Estimates, from a fitted model

# ML-estimated formation enthalpy [eV/atom]; ML-estimated thermal conductivity [W/(m K)]
NiPtCl₆ is -0.76 2.06
Cs₂ReH₉ is -0.24 1.44
LaCo₀.₉Ni₀.₁O₂.₉₈₂ is -2.6 3.91
Ag₂Ge₂PtS₆ is -0.38 0.79
osmium disilicide is -0.39 19.9
LiBi2BrSe3 is -0.66 0.56
Ir3S [P63/mmc] is 0.02 14.8
TbTaS4 is -1.6 1.62
Co₂BaCd is 0.03 4.44
Yb₂Re is -0.07 7.2
Mo₂SeS₆ is -0.55 4.85
Cu0.92Co2.0286Ni0.0414S4 is -0.51 5.5
germanium dichloride is -0.9 1.57
GeCo₈ [I4/mmm] is -0.07 28.8
Tl₄Hg₆Se₁₁As₂ is -0.26 0.297
Ta5C4 is -0.72 25.3
K₂P₃S₆ is -0.69 1.66
OsAl₃ is -0.48 10.2
MgAg2 is -0.15 190
NaErMn3Fe6F22 is -2.9 2.15
NaZn is -0.01 46.0
Al5Pb3 is 0.07 14.1
BrF₃LaO₃Rb is -2.3 0.90
Al0.25Ga1.75O3 is -2.4 7.6